Surrogate-model predictions

Calculations on Ti_i carrying total charge +1 in SiC (4H) with estimated r2SCAN yield a diffusion barrier of 3.04 eV.

With ML-estimated r2SCAN, we obtain for Co atom at an interstitial site [0] in rhombohedral LiTaO3 a migration barrier of 0.93 eV.

Calculations on Mo on the Si site paired with a Si vacancy in TiSi2 (C54) with estimated r2SCAN yield a migration energy of 2.01 eV.